Output of a DFT surrogate for real and hypothetical materials.

Cr2VAl (P-3m1) by ML-DFT-r2SCAN (remark: without LO-TO splitting) -> highest optical phonon frequency at Γ 347 cm-1
Ag4 Cd1 Ge2 S7 (#9) by ML-r²SCAN+rVV10 (remark: without LO-TO splitting) -> highest optical phonon frequency at Γ 417 cm-1